Surrogate-model predictions

compound, symmetry, system, theory, remark, result
2H-MoS2, P63/mmc, pair made of a Te dopant on a S site and a Sn dopant on a Mo site, estimated DFT-HSE06, shallow levels aren't counted, transition level above valence band (-1/-2) 0.72 eV
ZB InP, -, pair made of the Be interstitial and a Lu dopant on an In site, surrogate DFT-HSE06, shallow levels aren't counted, transition level above valence band (+2/0) 1.33 eV
TiO2, I41/amd, "H migration by the interstitial mechanism, anatase, charge -1", ML-DFT-r2SCAN, -, migration barrier 0.72 eV
diamond-cubic Ge, Fd-3m, N on Ge's site next to interstitial F, ML-predicted DFT-HSE06, -, binding energy (positive if they attract) (Fermi level at the valence band's top) 0.89 eV